These calculated values have been blurred a little, so none is exact

## 4H-SiC, O–P defect pair (O_i–P_C)
approximate DFT-HSE06 results
binding energy of the complex (P_C^{+1} + O_i^{-2} -> (P_C-O_i)^{-1}, energy released on pairing): 1.2 eV

## monoclinic HfO2 (space group P21/c), Sr–F defect pair (Sr_Hf–F_O)
approximate DFT-HSE06 results
binding energy of the complex (Fermi level in the middle of the gap, energy released on pairing): 1.05 eV